Estimated by a model fitted to DFT

Calculations on the hafnium-silicon pair (Hf_O–Si_Hf) in monoclinic hafnium oxide (P2₁/c) with ML-HSE yield a binding energy (positive if bound) for neutral pair from neutral constituents of 2.98 eV. Calculations on Fe on Si's site next to Sb on Si's site in 3C-SiC (F-43m) with ML-HSE yield a binding energy (positive if bound) for Fe_Si¹⁺ + Sb_Si¹⁺ → (Fe_Si–Sb_Si)²⁺ of -0.37 eV. With ML-predicted r²SCAN, we obtain for Wᵢ diffusion in bixbyite scandium oxide (Ia3̄) (q = +2) a migration barrier of 2.41 eV. With estimated HSE, we obtain for the copper-fluorine pair (Cu_Si–F_O) in low quartz (silica) (remark: shallow levels aren't counted) a charge-state transition level (1−/2−) under the CBM of 3.58 eV. Calculations on the fluorine-zinc pair (F_S–Zn_Mo) in 2H-molybdenum disulfide with surrogate HSE (remark: shallow levels aren't counted) yield a charge-state transition level (0/1−) referenced to the VBM of 0.28 eV. With surrogate HSE, we obtain for the iron-gallium pair (Fe_Al–Ga_Al) in wurtzite aluminum nitride a binding energy (positive if bound) for E_F at the CBM of -0.01 eV. Calculations on the carbon-calcium pair (C_Zr–Ca_Zr) in monoclinic zirconia with ML-predicted HSE yield a binding energy (positive if bound) for C_Zr⁰ + Ca_Zr⁰ → (C_Zr–Ca_Zr)⁰ of 1.53 eV. Calculations on Ba on Al's site next to K on Al's site in θ-Al2O3 (C2/m) with surrogate HSE yield a binding energy (positive if bound) for Ba_Al¹⁻ + K_Al⁰ → (Ba_Al–K_Al)¹⁻ of 1.39 eV. With estimated HSE, we obtain for the rhenium-sodium pair (Re_Si–Naᵢ) in disilicon dinitride oxide (Cmc2₁) (remark: shallow levels aren't counted) a charge-state transition level (1−/2−) referenced to the VBM of 5.43 eV. Calculations on the carbon-sodium pair (C_P–Na_In) in ZB indium phosphide with ML-estimated HSE yield a binding energy (positive if bound) for E_F at the VBM of 0.9 eV.